{"formula": "tetragonal As2GeMg", "sg": "I-42d", "case": "gallium substituting for germanium", "xc": "ML-r2SCAN with HSE06 band edges", "remark": "further charges may be stable", "ε(0/−1) − Ev [eV]": 0.01}
{"formula": "Cu(111)/Hf-terminated SrHfO3(101)", "xc": "ML-r2SCAN+rVV10", "remark": "this method failed a lab check", "work of separation W_sep [J/m2]": 1.23}
{"formula": "HfFe7Ge2P2", "sg": "P-62m", "case": "(11-21) surface", "xc": "ML-RPBE", "adsorption energy of atomic nitrogen at the GGA-RPBE level [eV]": -0.91}
{"formula": "monoclinic Mo3Si4Y2", "sg": "P2_1/c", "case": "(1 1 0) surface", "xc": "ML-r2SCAN meta-GGA", "surface energy σ [J/m2]": 2.01}
{"formula": "PbSn3Se4", "sg": "Pm", "xc": "ML-r2SCAN+rVV10", "bulk modulus [GPa]": 31.6}
{"formula": "rhombohedral Ni2O3Rb2", "sg": "R-3m", "case": "(10-17) surface", "xc": "ML-r2SCAN meta-GGA", "surface energy σ [J/m2]": 0.34}
{"formula": "AlSb0.25As0.75/Cd0.3125Mg0.6875S0.875Te0.125 heterojunction, (001) orientation, at the in-plane lattice constant of Si0.25Ge0.75", "xc": "ML-HSE06+SOC", "remark": "this method failed a lab check", "VBM of AlAs0.75Sb0.25 relative to Cd0.3125Mg0.6875S0.875Te0.125 [eV]": 1.49}
{"formula": "tetragonal CoMgZnZr2", "sg": "P4mm", "xc": "ML-r2SCAN meta-GGA", "enthalpy of formation [eV/atom]": -0.16}